According to ML-r²SCAN, crystalline AuScN2 deposited on a-HfO2, with 7 interfacial O atoms per nm² (remark: a learned potential made the glass; this method failed a lab check) has a Φ_m,eff of 4.72 eV.
According to an ML model of a dielectric-dependent hybrid + SOC, the NaSbO3/BaSnO3 interface on a (001) Ca0.5Pb0.5Zr0.5Ge0.5O3 substrate (remark: this method failed a lab check) has a valence band offset (NaSbO3 relative to BaSnO3) of -0.06 eV.
According to ML-DD-RSH-CAM, a vacancy on the Te sublattice (V_Te) in CuBTe2 [Pna2_1] (remark: further charges may be stable) has an ε(0/+) − E_v of 0.34 eV.
According to ML-r²SCAN, a neutral Ni vacancy in CoNiCu2 [R3m] (Ni-rich) has a defect formation enthalpy ΔH_f of 1.20 eV.
At the ML-r²SCAN level, amorphous Si37Hf34Ta29 oxide (remark: a learned potential made the glass) shows a total dielectric constant (electronic + ionic) of 10.5.
At the ML-r2SCAN+rVV10 with HSE06 band edges level, the interface between Sn(100) and calcite-type MgCO3(10−14) shows a φ_Bn of 2.70 eV.
According to an ML model of the study of adsorption in HSE06 (starting from r2SCAN+rVV10's structures), the (100) surface plane of Sn(SSiN)2 [P-1] has a H adsorption energy (HSE06) of 1.13 eV.
According to ML-r2SCAN+rVV10, Pm-3m Ti3AlN(100) on a P-42_1c Pd4Se(100) substrate (remark: this method failed a lab check) has a work of separation of 4.45 J m-2.
According to ML-HSE06 + SOC, In0.3125Ga0.6875As/In0.75Al0.25As on In0.875Al0.125As(001) (remark: this method failed a lab check) has a conduction band offset (In0.75Al0.25As relative to In0.3125Ga0.6875As) of 0.23 eV.
According to ML-r2SCAN+rVV10, ordered Cd0.5Mg0.5Te [Pm] has a hole effective mass of 0.71 m_e.
According to ML-r2SCAN+rVV10 with HSE06 band edges, R32 Ni3Se2(10-11) on F-43m BN(110) (remark: this method failed a lab check) has a φ_Bn of 2.49 eV.
According to ML-r2SCAN with HSE06 band edges, a vacancy on the Si sublattice (V_Si) in AgCuHgSiS4 [I-4] (in the growth limit that most favours this defect) (remark: further charges may be stable) has a formation energy with the Fermi level at midgap of 2.94 eV.